To the reader: each result here is what a machine-learned model estimates the named functional would give, not a calculation or measurement. Some random noise has been added.

Within the ML-predicted HSE06 approximation, the pair binding energy (energy of the isolated neutral defects minus that of the neutral pair) for H occupying one O site immediately neighbouring vanadium substituting for Hf in HfSiO4 takes the value 3.7 eV.
For a system consisting of an interstitial O atom trapped by a vacancy with two Bi on neighbouring lattice sites in germanium, the ML-predicted HSE06 sequential binding energy (energy with which the preformed neutral cluster holds one further neutral interstitial) is 1.9 eV.
ML-predicted HSE06 predicts the neutral-pair binding energy for C occupying one As site in the first coordination shell of Nb occupying one In site in In0.5Ga0.5As, with In and Ga in alternate (001) planes (the real alloy is mostly random) to be 1.01 eV.
For reference, the ML-predicted HSE06 defect-pair binding energy (all species neutral, positive for attraction) for an interstitial W atom taken up by a vacancy left by a missing Ge atom in germanium is 2.9 eV.
In the ML-predicted HSE06 description of the nearest-neighbour pair of the S_i defect and Al on a host lattice site in germanium, the neutral-pair binding energy (positive when the pair is more stable than its separate neutral parts) is about 0.5 eV.
For C on a host lattice site at the YZn/Si(110) interface (remark: an idealized interface), we find the ML-predicted r2SCAN interfacial segregation energy to be about -0.85 eV.
